| Crystal | Symmetry | Case | Theory | Remark | Result |
|---|---|---|---|---|---|
| MnInSi$_{2}$ | Pmc2$_{1}$, no. 26 | (110) surface | ML-r2SCAN | - | ΔE$_{ads}$(NH$_{3}$) at the r²SCAN level -0.69 eV |
| a-In$_{21.9}$Zn$_{8.1}$Al$_{5.3}$Sn$_{5.3}$O$_{59.4}$ | - | - | ML-r2SCAN | a learned potential made the glass | static dielectric constant 14.7 |
| Sc3InCu8 | Immm | - | ML-r2SCAN | - | G-modulus 46.1 GPa |
| FeV$_{2}$(NbO$_{4}$)$_{3}$ | R$\bar{3}$c, no. 167 | (11$\bar{2}$0) surface | ML-r2SCAN | - | WF 4.96 eV |
| Rb$_{2}$HfI$_{4}$Br$_{2}$ | I4/mmm, no. 139 | - | ML-r²SCAN+rVV10 | - | hole effective mass 0.94 m_0 |
| MnCo$_{2}$B | Immm, no. 71 | - | ML-r2SCAN | - | predicted energy gap 0.00 eV |
| ReTi | P4/mmm, no. 123 | - | ML-r2SCAN | - | predicted energy gap 0.00 eV |
| β-Ga$_{2}$O$_{3}$/β-AlIn$_{0.25}$Ga$_{0.75}$O$_{3}$ heterojunction on β-Al$_{0.5}$Ga$_{1.5}$O$_{3}$(010) | - | - | an ML model of a dielectric-dependent hybrid + spin-orbit coupling | this method failed a lab check | ΔE$_{v}$ (β-Ga$_{2}$O$_{3}$ relative to β-AlIn$_{0.25}$Ga$_{0.75}$O$_{3}$) 0.06 eV |